Note: every value here is a machine-learned estimate of the named method's result; none was calculated or measured. Some random noise has been added.

If you need the impurity-modified work of separation for the Os(0001)/GeO2(110) (rutile structure) interface after the addition of H at 0.58 monolayer coverage (remark: not checked against measurements), estimated r2SCAN gives about 0.11 J/m².
Result for Pb(001)/NiSi(011) (MnP structure) with H at 0.44 monolayer coverage between film and substrate (remark: this method has passed no lab check, and failed one on pairs that react), estimated r2SCAN+rVV10 level, relaxed separation work (lower of the values for leaving the impurity on the film or on the substrate): 1.1 J/m2.
In estimated r2SCAN+rVV10, the relaxed interfacial work of separation associated with the Ag(111)/rock salt-type TaN(001) junction incorporating B impurities at 5.7e14 cm⁻² (remark: this method has passed no lab check, and failed one on pairs that react) is about 2.24 J/m².
The work of separation for an interface holding Cr at an areal density of 3.2 nm^-2 between Ta(110) and HfO2(001) (baddeleyite structure) (remark: this method failed a lab check: a work of adhesion's change between two substrates), according to estimated r2SCAN+rVV10, is about 2.62 J/m2.
For reference, the estimated r2SCAN relaxed work of separation (impurity left on the energetically preferred surface) for a layer of Zn(0001) on a substrate of SiO2(100) (rutile structure) with P at a coverage of 0.40 ML sandwiched between them (remark: not checked against measurements) is 0.36 J/m².
Note on the K(110)-on-Ta2C(01-11) (anti-CdI2 structure) interface carrying O impurities at 1.1e15 cm⁻² (remark: this method has passed no lab check, and failed one on pairs that react): relaxed separation energy per unit area with estimated r2SCAN+rVV10 is about 1.7 J/m2.
